These calculated values have been blurred a little, so none is exact

{"formula": "polar orthorhombic HfO2", "case": "Al-on-Hf substitution immediately neighbouring Ta occupying one Hf site", "xc": "approximate HSE06", "remark": "some electrons of Al_Hf–Ta_Hf(-6) may be the host's own; Al_Hf–Ta_Hf(-6) may not be converged; some electrons of Ta_Hf(-5) may be the host's own; Ta_Hf(-5) may not be converged", "binding energy (positive if they attract) (Al_Hf(-1) + Ta_Hf(-5) → Al_Hf–Ta_Hf(-6)) [eV]": -0.38}